Surrogate-model predictions

Y6RhAs2Te3 (C2/m, No. 12) by ML-r2SCAN => ratio of bulk modulus to shear modulus 1.74
V2W2O11 (Pbam, No. 55) by ML-r²SCAN+U => ratio of bulk modulus to shear modulus 1.58
BiPd4Cu (C2/m) by ML-r2SCAN => ratio of bulk modulus to shear modulus 4.82
Y4PdGa12 (Im-3m, No. 229) by ML-r2SCAN => ratio of bulk modulus to shear modulus 1.47
Sr2MgGa2 (I4/m) by ML-r2SCAN => ratio of bulk modulus to shear modulus 1.94
CaPdAlSi2 (I-4m2) by ML-r2SCAN => ratio of bulk modulus to shear modulus 1.75
AcMnOTe2 (C2/m, No. 12) by ML-r2SCAN => ratio of bulk modulus to shear modulus 2.28
GdCo12B6 (R-3m, No. 166) by ML-r2SCAN => ratio of bulk modulus to shear modulus 1.81